Q: What does ML-r²SCAN+rVV10 give for a neutral Ag monovacancy in tetragonal AgZn2GaSe4 (I-4)?
A: The M_tot(with vacancy) − M_tot(pristine) is -0.001 Bohr magnetons.

Q: What does ML-r2SCAN meta-GGA give for a neutral Pt monovacancy in orthorhombic BaPtCu (Pnma)?
A: The M_tot(with vacancy) − M_tot(pristine) is 0.001 Bohr magnetons.

Q: What does ML-r2SCAN meta-GGA give for a neutral N monovacancy in orthorhombic NaSn2N3 (Cmc2_1)?
A: The M_tot(with vacancy) − M_tot(pristine) is 0.051 Bohr magnetons.

Task: estimate the ML-r²SCAN+rVV10 result for a neutral Al vacancy in Ba3Al2Pd3Se6 (Fddd).
Answer: M_tot(with vacancy) − M_tot(pristine) 0.639 Bohr magnetons

Q: What does ML-r2SCAN meta-GGA give for a neutral O vacancy in Bi5Mo2O12 (C2/m)?
A: The M_tot(with vacancy) − M_tot(pristine) is 0.004 Bohr magnetons.

Q: What does ML-r2SCAN meta-GGA give for a neutral Pt monovacancy in hexagonal Ba3Pt7Ag8 (P-62m)?
A: The M_tot(with vacancy) − M_tot(pristine) is 0.000 Bohr magnetons.

Q: What does ML-r²SCAN+rVV10 give for a neutral Ag monovacancy in tetragonal NaAgTe (I4/m)?
A: The M_tot(with vacancy) − M_tot(pristine) is 0.003 Bohr magnetons.

Task: estimate the ML-r2SCAN meta-GGA result for a neutral Pd monovacancy in orthorhombic Pd5Bi3 (Pmmn).
Answer: M_tot(with vacancy) − M_tot(pristine) -0.002 Bohr magnetons